crystal; space group; theory; shear modulus [GPa]
AlVO3; P2_1/m; ML-r2SCAN+U; 72
Mg15IrPt2Au6; Pbam; ML-DFT-r2SCAN; 31.6
Ba2Sc6Te9; P-62m; ML-DFT-r2SCAN; 23.8
Sr2Cu4InAs3; P-4m2; ML-DFT-r2SCAN; 35.9
Sr2Ca4Ga6Ag3Ir3; P4/mmm; ML-DFT-r2SCAN; 29.0
Ba3Al12Zn7Ga12Sn3; P3; ML-DFT-r2SCAN; 29.8
Li2Zr3As4; P4mm; ML-DFT-r2SCAN; 55
Cu2Ni4NP3; P-4m2; ML-DFT-r2SCAN; 49
WRhGe24Si32P6; P1; ML-DFT-r2SCAN; 57
HfPd5Al4; P4/mmm; ML-DFT-r2SCAN; 56
MgMn3O4; Pm-3m; ML-r2SCAN+U; 82
Ca4RuV6WO22; P1; ML-DFT-r2SCAN; 45.1